Estimated by a model fitted to DFT

| compound | method | remark | result |
|---|---|---|---|
| Pnma SrH2(001) on Ima2 Sr2In2O5(100) | surrogate r²SCAN+rVV10 | - | work of interfacial separation 2.1 J m⁻² |
| orthorhombic Y3Ge5(001) grown on cubic Ca(100) | surrogate r²SCAN+rVV10 | - | work of interfacial separation 1.92 J m⁻² |
| trigonal Ta2C(0001) grown on cubic Fe(110) | surrogate r²SCAN+rVV10 | - | work of interfacial separation 5.19 J m⁻² |
| hexagonal TiB2(10-11) grown on CsCl-type LiTl(110) | surrogate r²SCAN+rVV10 | - | work of interfacial separation 1.9 J m⁻² |
| L-Mg2NF(001) grown on rock-salt NaI(100) | surrogate r²SCAN+rVV10 | - | work of interfacial separation 0.34 J m⁻² |
| In(101) on Bi2O3(−101) (bismite structure) | surrogate r²SCAN+rVV10 | this method failed a lab check: a work of adhesion's change between two substrates | work of separation (WoS) 0.63 J m⁻² |
| Cmcm HfGe2(010) on Pm-3m ScRh3(110) | surrogate r²SCAN+rVV10 | - | work of interfacial separation 4.64 J m⁻² |
| monoclinic MoO2(100) grown on trigonal SrMg2As2(0001) | surrogate r²SCAN+rVV10 | this method failed a lab check: work of separation | work of interfacial separation 1.42 J m⁻² |
| tetragonal CoPt(001) grown on tetragonal TlInSe2(100) | surrogate r²SCAN+rVV10 | this method failed a lab check: work of separation | work of interfacial separation 1.89 J m⁻² |
| hexagonal YCu5(10-10) grown on hexagonal LiPd(10-10) | surrogate r²SCAN+rVV10 | - | work of interfacial separation 3.13 J m⁻² |
| cubic TmMg(110) grown on cubic MgAg(100) | surrogate r²SCAN+rVV10 | - | work of interfacial separation 2.23 J m⁻² |
| Pnma NiSi(001) on Ibam Ba2ZnAs2(010) | surrogate r²SCAN+rVV10 | this method failed a lab check: work of separation | work of interfacial separation 1.27 J m⁻² |
| 1T'-MoTe2(001) grown on tetragonal SnO2(110) | surrogate r²SCAN+rVV10 | this method failed a lab check: work of separation | work of interfacial separation 0.43 J m⁻² |
| I4/mcm Mo2B(101) on P4/nmm CaHCl(001) | surrogate r²SCAN+rVV10 | this method failed a lab check: work of separation | work of interfacial separation 0.77 J m⁻² |
| L12 VRh3(110) grown on trigonal CaI2(0001) | surrogate r²SCAN+rVV10 | this method failed a lab check: work of separation | work of interfacial separation 0.75 J m⁻² |
| tetragonal TaTe4(100) grown on anti-Ruddlesden–Popper Ca4Bi2O(001) | surrogate r²SCAN+rVV10 | this method failed a lab check: work of separation | work of interfacial separation 0.54 J m⁻² |